Machine-learning estimates, not calculations

Calculations on ferroelectric orthorhombic HfO2(100)/tetragonal SrO2(001) with surrogate r2SCAN+rVV10 yield a work of separation (WoS) of 1.22 J/m².
Calculations on marcasite-type CuSe2(010)/cubic MgPd(100) with surrogate r2SCAN+rVV10 yield a work of separation (WoS) of 2.15 J/m².
Calculations on tetragonal Pd4Se(100)/trigonal ThCu2P2(10-11) with surrogate r2SCAN+rVV10 (remark: this method failed a lab check: work of separation) yield a work of separation (WoS) of 2.7 J/m².
Calculations on cubic Mo3Ge(100)/tetragonal BaMoO4(001) with surrogate r2SCAN+rVV10 (remark: this method failed a lab check: work of separation) yield a work of separation (WoS) of 1.13 J/m².
With surrogate r2SCAN+rVV10, we obtain for hexagonal AlB2(10-12)/cubic TmAu(110) a work of separation (WoS) of 2.7 J/m².
With surrogate r2SCAN+rVV10, we obtain for tetragonal RbAgO(110)/rhombohedral Bi2Te3(0001) a work of separation (WoS) of 0.33 J/m².
Calculations on hcp Lu(10-11)/monoclinic TaSe3(001) with surrogate r2SCAN+rVV10 yield a work of separation (WoS) of 2.83 J/m².
Calculations on P42/mnm MgH2(110) on Fm-3m SnF3(110) with surrogate r2SCAN+rVV10 yield a work of separation (WoS) of 0.74 J/m².